Formula, Symmetry, Functional, Effective mass of the hole polaron [m0]
AgSc2O2(PO4), P42/mcm, ML-r2SCAN, 12.2
BaSr₈As₆, "R-3, #148", ML-r²SCAN+rVV10 and r²SCAN, 0.69
MgBa3Te4, P-43m, ML-r2SCAN, 1.26
Ca4Zr4O11, P1, ML-r2SCAN, 2.19
LiZnAs, P4/nmm, ML-r²SCAN+rVV10 and r²SCAN, 0.43
Tb₃Cu₃Sb₄, "I-43d, #220", ML-r2SCAN, 0.82
Pt₂GeSe₆, "C2/m, #12", ML-r²SCAN+rVV10 and r²SCAN, 0.64
MgCd₄O₅, "I4/m, #87", ML-r2SCAN, 2.58
Ca3GeO, Imma, ML-r2SCAN, 0.144
CuInTeS, I212121, ML-r2SCAN, 0.44
PbFePtO₆, "P-3, #147", ML-r2SCAN, 4.5
Zn₂GeSiP₄, "I-4, #82", ML-r2SCAN, 0.350
Ba3Al2S6, I4/mmm, ML-r2SCAN, 2.15
Sc₂Al₅P₃Se₂S₄, "Pmm2, #25", ML-r2SCAN, 1.66
YAu₃O₆, "C2/m, #12", ML-r2SCAN, 3.27
Y₃Si₅SN₉, "Pbcm, #57", ML-r2SCAN, 2.21
KZrScSi3O10, C2/c, ML-r2SCAN, 12.6
NaInGeTe₄, "R-3, #148", ML-r²SCAN+rVV10 and r²SCAN, 1.06
Ga3P4, C2, ML-r²SCAN+rVV10 and r²SCAN, 0.57
Sr₂AlVO₆, "C2/m, #12", ML-r2SCAN, 3.62
BaThN₂, "P6₃/mmc, #194", ML-r2SCAN, 1.07
Y₂HfO₅, "Cmcm, #63", ML-r2SCAN, 4.8
ZnScAlTe₂Se₂, "Pc, #7", ML-r²SCAN+rVV10 and r²SCAN, 0.64
RbScZnTe3, Cmcm, ML-r²SCAN+rVV10 and r²SCAN, 0.46
C₉H₁₃NO₄, "Cc, #9", ML-r²SCAN+U, 10.8
Ag₂MgSiTe₄, "I-4, #82", ML-r²SCAN+rVV10 and r²SCAN, 0.40
RbAuHfS₃, "Cmcm, #63", ML-r2SCAN, 0.98
BaCuPaS4, P21/m, ML-r2SCAN, 1.45
CsMgPuSe₃, "Cmcm, #63", ML-r²SCAN+rVV10 and r²SCAN, 2.97
C₁₂H₇NO₃, "P-1, #2", ML-r2SCAN, 5.9
Ba2SeTe, R-3m, ML-r²SCAN+rVV10 and r²SCAN, 1.05
Zn3In2S6, R3, ML-r²SCAN+rVV10 and r²SCAN, 1.50